| crystal | symmetry | case | method | remark | ionization potential [eV] |
|---|---|---|---|---|---|
| SrP2O6 | P-1 | (-122) surface, from the bulk band edges | ML-r2SCAN meta-GGA | - | 8.46 |
| SmBrO3 | Pnma | (100) surface, from the bulk band edges | ML-HSE06 hybrid DFT | 4f levels left out | 6.96 |
| Zr2(CN2)N2 | P-3m1 | (01-11) surface, from the bulk band edges | ML-HSE06 hybrid DFT | - | 6.10 |
| Ca2Sn | Pnma | (001) surface, from the bulk band edges | ML-r2SCAN meta-GGA | - | 2.70 |
| CaSnO3 | Pnma | (001) face, from the bulk band edges | ML-r2SCAN meta-GGA | - | 6.69 |
| Ba2PtO3 | Immm | (110) surface, from the bulk band edges | ML-r2SCAN meta-GGA | - | 3.52 |
| InSiO3 | P-31m | (0001) face, from the bulk band edges | ML-HSE06 hybrid DFT | - | 6.31 |
| In2Mo3O12 | C2/c | (10-1) face, from the bulk band edges | ML-r2SCAN meta-GGA | - | 8.65 |
| RbOH·3H2O | P2_1/c | (10-1) face, from the bulk band edges | ML-HSE06 hybrid DFT | - | 6.78 |
| Ca2ZrB2F14 | Cmme | (201) face, from the bulk band edges | ML-r2SCAN meta-GGA | - | 10.06 |
| MgBr2 | P-3m1 | (0001) surface, from the bulk band edges | ML-r2SCAN+rVV10 | - | 7.56 |
| CsNiBr3 | P6_3/mmc | (21-30) face, from the bulk band edges | ML-HSE06 hybrid DFT | - | 6.79 |
| Cs6Sr3LiTaAs6O21 | P3m1 | (10-12) face, from the bulk band edges | ML-r2SCAN meta-GGA | - | 4.62 |
| Zn2SiGeSb4 | P21/c | (011) surface, from the bulk band edges | ML-HSE06 hybrid DFT | - | 4.55 |
| MgAs4 | P4_12_12 | (001) face, from the bulk band edges | ML-HSE06 hybrid DFT | - | 5.31 |
| SrMg6Te3Se4 | F-43m | (100) face, from the bulk band edges | ML-HSE06 hybrid DFT | - | 6.10 |
| C15H9BrN2O | P-1 | (100) face, from the bulk band edges | ML-HSE06 hybrid DFT | - | 5.98 |
| Ba3Fe2O5 | Immm | (101) face, from the bulk band edges | ML-HSE06 hybrid DFT | - | 3.16 |
| olivine-type Ca2GeO4 | - | (100) face, from the bulk band edges | ML-r2SCAN meta-GGA | - | 4.82 |
| matlockite-type CaHBr | - | (103) face, from the bulk band edges | ML-r2SCAN meta-GGA | - | 5.92 |
| BaAg2SnS4 | P3_121 | (10-12) face, from the bulk band edges | ML-HSE06 hybrid DFT | - | 5.77 |
| ordered Zr0.5Ti0.5O2 | I4_1/a | (001) face, from the bulk band edges | ML-HSE06 hybrid DFT | - | 8.64 |
| MgAl2Se4 | Cmmm | (010) face, from the bulk band edges | ML-HSE06 hybrid DFT | - | 6.30 |
| Cr2RhF8 | C2/m | (20-1) face, from the bulk band edges | ML-r2SCAN meta-GGA | - | 6.87 |
| C13H9N3O4Se | P-1 | (21-1) face, from the bulk band edges | ML-HSE06 hybrid DFT | - | 6.24 |
| C30H22F10N2O4 | P-1 | (010) face, from the bulk band edges | ML-HSE06 hybrid DFT | - | 6.14 |
| MgGaF5 | C222_1 | (010) face, from the bulk band edges | ML-r2SCAN meta-GGA | - | 10.53 |
| RhSnSbO6 | Pc | (010) face, from the bulk band edges | ML-HSE06 hybrid DFT | - | 8.00 |
| BaScIO6 | P312 | (0001) face, from the bulk band edges | ML-HSE06 hybrid DFT | - | 5.45 |
| BeV4O9 | P4/n | (001) surface, from the bulk band edges | ML-HSE06 hybrid DFT | - | 7.28 |
| maricite-type AgMgVO4 | - | (101) face, from the bulk band edges | ML-r2SCAN meta-GGA | - | 6.21 |
| AgCr2O2Cl7 | P1 | (010) surface, from the bulk band edges | ML-r2SCAN+U+rVV10 | - | 7.56 |